crystal & space group & functional & result \\
\hline
cubic Pd3Sn (111) on pyrite-type palladium diarsenide (111) & - & ML-r2SCAN+rVV10 & shortest distance across 2.47 Å \\
MgCd2Te3 & Cc & ML-r2SCAN+rVV10 & mean phonon frequency 121 cm-1 \\
Y2LaTiO5 & Cmc21, orthorhombic & ML-r2SCAN shifted to the HSE06 gap & onset of direct absorption at 1 per μm 1.62 eV \\
Fr3MgB13H15I & P-1, triclinic & ML-r2SCAN shifted to the HSE06 gap & onset of direct absorption at 10 per μm 6.05 eV \\